Learned estimates of DFT results for possibly hypothetical materials (not calculations):

| crystal | space group | case | theory | remark | result |
|---|---|---|---|---|---|
| SiSe<sub>2</sub>(010) (Ibam)/NaBr(100) (Fm-3m) | - | - | ML-r²SCAN+rVV10 | this method failed a lab check | work of separation 0.2 J/m² |
| strontium hafnium oxide (Sr<sub>3</sub>HfO<sub>5</sub>) | #123 | - | ML-HSE06 | - | electronic permittivity 3.5 |
| Pm-3m ScPt(110) on P63/mmc Tc(0001) | - | - | ML-r²SCAN+rVV10 | this method failed a lab check | work of separation 3.5 J/m² |
| BaS(100) (Fm-3m) contacted by LiTl(110) (Pm-3m), fit 2 | - | - | ML-r²SCAN+rVV10 with HSE06 band edges | this method failed a lab check | electron barrier 0.5 eV |
| ZrRh<sub>3</sub>(111) (Pm-3m)/SiO<sub>2</sub>(10-10) (P3<sub>2</sub>21) | - | - | ML-r²SCAN+rVV10 | this method failed a lab check | work of separation 3.1 J/m² |
| BaIrGa4 | Pmma | - | ML-r²SCAN | without LO-TO splitting | highest zone-center phonon frequency 273 cm-1 |
| V5O4(BO3)2 | P21212 | at 300 K | ML-r²SCAN+U | - | isotopically pure lattice thermal conductivity 9 W/(m K) |
| C12H16Br2Cu2 | P-1 | - | ML-HSE06 | - | predicted band gap 4.1 eV |
| BaRhAsO<sub>6</sub> | #149 | - | ML-r²SCAN | - | mean electron effective mass 11 m_e |
| SnNb3O6 | P63 | neutral O vacancy, O-rich | ML-r²SCAN | - | formation energy 5.1 eV |
| Sr<sub>3</sub>SiO<sub>5</sub>(110) (P4/ncc)/InN(10-10) (P6<sub>3</sub>mc) | - | - | ML-r²SCAN+rVV10 | this method failed a lab check | work of separation 1.3 J/m² |
| Er4As2O | I4/mmm | - | ML-r²SCAN+rVV10 | - | shear modulus 54 GPa |
| Ca<sub>4</sub>Mg<sub>3</sub>Ni<sub>2</sub> intermetallic | #10 | - | ML-r²SCAN+rVV10 | - | shear modulus 16 GPa |
| AgCuZnSiS4 | I-4 | (110) surface | ML-r²SCAN | - | surface energy 0.6 J/m2 |
| Cu<sub>4</sub>GeP<sub>10</sub> | #160 | - | ML-r²SCAN | - | mean electron effective mass 0.22 m_e |
| melt-quenched amorphous 65.8SiO<sub>2</sub>–28.9La<sub>2</sub>O<sub>3</sub>–5.4Y<sub>2</sub>O<sub>3</sub> (mol%) | - | - | an ML model of a learned potential | - | density 4.5 g/cm³ |